Formula & Space group & Functional & Hole mass [m_e] \\
\hline
C16H14N2O4Pb & C2/c & ML-r2SCAN+rVV10 & 6.5 \\
SrAl$_2$SnSO$_9$ & P312 & ML-r²SCAN & 5.9 \\
Ca$_3$B$_6$O$_{11}$F$_2$ & P2$_1$ & ML-r²SCAN & 14.8 \\
AgSnO(PO4) & C2/c & ML-r²SCAN & 7.1 \\
HgCrBr$_2$ & R3m & ML-r²SCAN & 1.28 \\
MgCoIO6 & P312 & ML-r²SCAN & 7.0 \\
Ca$_6$GaP$_7$N$_{13}$Cl$_3$ & C2/m & ML-r2SCAN+rVV10 & 1.96 \\
Tm2CrS4 & Pca21 & ML-r²SCAN & 2.53 \\
Ca$_2$BeHfSe$_5$ & P2$_1$/c & ML-r²SCAN & 0.72 \\
tin tetrafluoride (SnF$_4$) & Fdd2 & ML-r²SCAN & 9.1 \\
BaSrSnSe$_4$ & Ama2 & ML-r2SCAN+rVV10 & 1.24 \\
PbEr2S4 & Pnma & ML-r²SCAN & 1.45 \\